Surrogate-model predictions

HfN (100) deposited on PrCd (110) by surrogate r²SCAN+rVV10 -> work per unit area to separate the interface into two free surfaces 1.9 J m⁻²
film of Ce (001) on In2O3 (11−20) (corundum type) by surrogate r²SCAN+rVV10 (remark: this method failed a lab check: a work of adhesion's change between two substrates) -> reversible work per unit area to separate the interface into two free surfaces 3.78 J m⁻²
MoB2 (10-14) deposited on Ti5Si3 (10-10) by surrogate r²SCAN+rVV10 -> work per unit area to separate the interface into two free surfaces 4.03 J m⁻²
Fm-3m CoSi2(110) on Pm-3m RuAl(110) by surrogate r²SCAN+rVV10 -> work per unit area to separate the interface into two free surfaces 4.46 J m⁻²
LuPd (111) deposited on TiTe2 (0001) by surrogate r²SCAN+rVV10 -> work per unit area to separate the interface into two free surfaces 1.57 J m⁻²
BaAg5 (0001) deposited on SrTl (110) by surrogate r²SCAN+rVV10 -> work per unit area to separate the interface into two free surfaces 1.55 J m⁻²
Ca (111) deposited on TaAs (103) by surrogate r²SCAN+rVV10 -> work per unit area to separate the interface into two free surfaces 2.1 J m⁻²
Mo5Si3 (110) deposited on Cu2SnTe3 (010) by surrogate r²SCAN+rVV10 -> work per unit area to separate the interface into two free surfaces 2.21 J m⁻²
Ta5N6 (0001) deposited on Pd4Se (100) by surrogate r²SCAN+rVV10 -> work per unit area to separate the interface into two free surfaces 3.64 J m⁻²
Pm-3m FeCo(110) on Fm-3m La(111) by surrogate r²SCAN+rVV10 -> work per unit area to separate the interface into two free surfaces 3.39 J m⁻²
I41/amd YSi2(103) on Fm-3m Rh(100) by surrogate r²SCAN+rVV10 -> work per unit area to separate the interface into two free surfaces 5.22 J m⁻²
Ti2AlN (0001) deposited on VRh3 (111) by surrogate r²SCAN+rVV10 -> work per unit area to separate the interface into two free surfaces 5.45 J m⁻²
Fe (111) deposited on CaMg2N2 (0001) by surrogate r²SCAN+rVV10 (remark: this method failed a lab check: work of separation) -> work per unit area to separate the interface into two free surfaces 1.51 J m⁻²
R-3c Fe2O3(10-11) on I4/mmm Sr4As2O(001) by surrogate r²SCAN+rVV10 -> work per unit area to separate the interface into two free surfaces 1.69 J m⁻²
YGa2 (10-11) deposited on RuAl (110) by surrogate r²SCAN+rVV10 -> work per unit area to separate the interface into two free surfaces 3.1 J m⁻²
Cmcm InI(010) on P212121 ZnO2H2(001) by surrogate r²SCAN+rVV10 -> work per unit area to separate the interface into two free surfaces 0.65 J m⁻²
W2C (111) deposited on PdCoO2 (01-15) by surrogate r²SCAN+rVV10 -> work per unit area to separate the interface into two free surfaces 3.99 J m⁻²
Pd7Se2 (001) deposited on Co2MnGa (110) by surrogate r²SCAN+rVV10 -> work per unit area to separate the interface into two free surfaces 3.05 J m⁻²
film of CuPd (110) on lithiophosphate-type Li3PO4 (110) by surrogate r²SCAN+rVV10 (remark: this method failed a lab check: a work of adhesion's change between two substrates) -> reversible work per unit area to separate the interface into two free surfaces 0.61 J m⁻²
cubic GeTe (111) deposited on CaZn2As2 (0001) by surrogate r²SCAN+rVV10 -> work per unit area to separate the interface into two free surfaces 0.61 J m⁻²
film of Ca (001) on FeB-type TiSi (210) by surrogate r²SCAN+rVV10 (remark: this method has passed no lab check, and failed one on pairs that react) -> reversible work per unit area to separate the interface into two free surfaces 1.78 J m⁻²
CuS (0001) deposited on TaO2 (100) by surrogate r²SCAN+rVV10 -> work per unit area to separate the interface into two free surfaces 0.56 J m⁻²
R3m NiS(10-11) on Fd-3m LiZn(100) by surrogate r²SCAN+rVV10 -> work per unit area to separate the interface into two free surfaces 2.13 J m⁻²
TiRe (111) deposited on MgSe (100) by surrogate r²SCAN+rVV10 (remark: this method failed a lab check: work of separation) -> work per unit area to separate the interface into two free surfaces 1.79 J m⁻²